Machine-learning estimates, not calculations

| crystal | theory | work of separation per unit area [J m⁻²] |
|---|---|---|
| P4/mmm K2PdCl4(001) on Cmcm CaSO4(010) | surrogate r²SCAN+rVV10 | 0.23 |
| I4/mcm Zr2Ni(211) on R-3m PdCoO2(01-12) | surrogate r²SCAN+rVV10 | 4.19 |